Estimates, from a fitted model

Columns: ML-estimated band gap [eV]; ML-estimated formation energy [eV per atom]
Si0.94Ge0.06C = 2.8 -0.34
TlInS1.9Se0.1 = 2.4 -0.62
Zn0.1Fe0.9AsSe = 0.36 -0.35
NaLaSnS4 = 2.6 -1.4
Tm0.6Er0.4CrO3 = 3.1 -3.2
Pr3.96Ho0.04HfS4O4 = 2.2 -3.1
AlP0.9Sb0.1 = 2.0 -0.73
Hf0.4Zr0.6SiO4 (space group I4_1/amd) = 7.0 -3.5